ML-PBEsol+U predicts that triclinic PtV3O8 (P1, No. 1) has a refractive index of 3.19. ML-HSE06 hybrid DFT predicts that orthorhombic Sr3CaO4 (Cmmm, No. 65) has a refractive index of 1.83. ML-r2SCAN meta-GGA gives hexagonal CdGa2P2 (P63/mmc, No. 194) a refractive index of 3.60. ML-HSE06 hybrid DFT predicts that monoclinic RbCa4SnPbS9 (Cm, No. 8) has a refractive index of 2.34. ML-r2SCAN meta-GGA predicts that monoclinic Lu3SiO3 (C2/m, No. 12) has a refractive index of 3.11. ML-r2SCAN, of the electrons alone, at long wavelengths predicts that orthorhombic Sr2PbSe3 (Immm, No. 71) has a refractive index of 2.64. ML-HSE06 hybrid DFT predicts that rhombohedral TaCr2Si3S9 (R-3, No. 148) has a refractive index of 2.69. ML-HSE06 hybrid DFT gives Sr7Pd(AlO3)6 (R-3) a refractive index of 1.80. ML-r2SCAN meta-GGA predicts that CuSc5Se8 (F-43m) has a refractive index of 2.84. ML-r2SCAN and r2SCAN+rVV10 gives rhombohedral ScAl3(BO3)4 (R32, No. 155) a refractive index of 1.78. ML-r2SCAN and r2SCAN+rVV10 predicts that hexagonal Ag2BaSI2 (P63, No. 173) has a refractive index of 2.21. ML-r2SCAN meta-GGA gives orthorhombic LaTmBi2S3O3 (Amm2, No. 38) a refractive index of 2.86.